Crystal & Symmetry & Case & Method & Remark & Result \\
\hline
Ba$_{5}$Se$_{4}$S & Immm & $\mathrm{F_{Se}}$ & ML-r²SCAN+rVV10 with HSE06 band edges & further charges may be stable & transition level above valence band (+1/0) 2.82 eV \\
(221) Nb$_{6}$BPt surface & Pm$\bar{3}$ & - & ML-r²SCAN & - & work function 3.77 eV \\